Estimates, from a fitted model

Columns: ML-estimated highest zone-center phonon frequency [cm⁻¹]; ML-estimated bulk modulus K [GPa]; ML-estimated total thermal conductivity [W/mK]
Sr6Mg5Zn4W3O24: 795 130 1.88
Zr2RuSe6: 270 42 3.15
AlBF6: 987 26 6.8
Yb3V0.1Nb1.9: 208 54 2.71
CsTaGe3S9: 489 22 0.87
Ba3CrO6: 914 50 1.61
BiI0.9Sb0.1: 137 20 0.461
CuTe2F: 260 42 5.7
NaSc2F7: 558 67 3.63
GeC0.995N0.005: 794 190 329
WRuO4: 818 230 7.3
Fe0.99Ga0.01S: 359 64 5.5
FeCO2: 1463 77 5.9
Na5Li4H6N5: 2649 25 3.40
MgHfO3: 715 170 7.2
CdPdO2: 557 140 8.1